Estimated by a model fitted to DFT

Compound & System & Method & Binding energy (positive if they attract) (between neutral defects) [eV] \\
\hline
monoclinic HfO2 & Ag on Hf's site next to interstitial Fe & ML-estimated HSE06 & 6.28 \\